Approximate values: calculated results with some random noise added.

Approximate r2SCAN predicts the relative energy of the most stable configuration found at 3.76 Å separation (q = -2, closest pair set to zero) for the boron–nitrogen complex (B_Si–N_O) in sinoite (disilicon dinitride oxide) to be -0.67 eV.
The approximate r2SCAN data give the relative energy of the most stable configuration found at 5.55 Å separation (q = 0, closest pair set to zero) for the arsenic–boron complex (As_Si–B_Si) in zinc-blende Si0.5Ge0.5 (alloy in an ordered configuration) (remark: As_Si–B_Si(0) can rearrange into a lower defect) as about 0.16 eV.
The relative energy of the most stable configuration found at 4.57 Å separation (q = 0, closest pair set to zero) obtained with approximate r2SCAN for the fluorine–yttrium complex (F_O–Y_Zr) in monoclinic zirconium(IV) oxide (P2_1/c) is about 0.34 eV.
For reference, the approximate r2SCAN relative energy of the most stable configuration found at 2.52 Å separation (q = +1, closest pair set to zero) for the boron–sulfur complex (B_C–S_C) in cubic diamond (carbon) is 0.72 eV.
Using approximate r2SCAN, we find that the relative energy of the most stable configuration found at 4.8 Å separation (q = +3, closest pair set to zero) for the silicon–vacancy complex (Si_Sc–Va_O) in C-type scandium sesquioxide is 0.39 eV.
For the tungsten–zirconium complex (W_Hf–Zr_Hf) in monoclinic hafnium(IV) oxide, approximate r2SCAN gives the relative energy of the most stable configuration found at 4.54 Å separation (q = +2, closest pair set to zero) as about 0.0 eV.
[approximate r2SCAN] The relative energy of the most stable configuration found at 3.22 Å separation (q = 0, closest pair set to zero) for the chlorine–zinc complex (Cl_O–Zn_Al) in α-aluminum(III) oxide is about 0.6 eV.
Modelling the sulfur–yttrium complex (S_N–Y_Al) in AlN (aluminium nitride) with approximate r2SCAN, one finds that the relative energy of the most stable configuration found at 3.64 Å separation (q = +1, closest pair set to zero) is -0.5 eV.
The approximate r2SCAN number for the relative energy of the most stable configuration found at 4.44 Å separation (q = -1, closest pair set to zero) of the nitrogen–oxygen complex (N_S–O_S) in 2H-moly disulfide (P6_3/mmc) is about -0.11 eV.
Modelling the fluorine–selenium complex (F_S–Se_S) in 2H-moly disulfide (P6_3/mmc) with approximate r2SCAN, one finds that the relative energy of the most stable configuration found at 4.77 Å separation (q = +1, closest pair set to zero) is about 0.02 eV.
Note that the approximate r2SCAN relative energy of the most stable configuration found at 3.85 Å separation (q = +2, closest pair set to zero) for the bismuth–bismuth complex (Bi_Si–Bi_Si) in Si (elemental silicon) is -0.1 eV.
Property: relative energy of the most stable configuration found at 3.84 Å separation (q = -2, closest pair set to zero); system: the aluminum–nitrogen complex (Al_Hf–N_O) in m-hafnium(IV) oxide; approximate r2SCAN value: -0.11 eV.
Entry for the magnesium–silicon complex (Mg_Ga–Si_As) in GaAs (gallium monoarsenide): approximate r2SCAN relative energy of the most stable configuration found at 4.7 Å separation (q = -2, closest pair set to zero) = about -0.6 eV.
If you need the relative energy of the most stable configuration found at 4.23 Å separation (q = -3, closest pair set to zero) for C on O's site next to La on Zr's site in HfZrO4 (Pc, an ordered alloy), approximate r2SCAN gives about -0.21 eV.
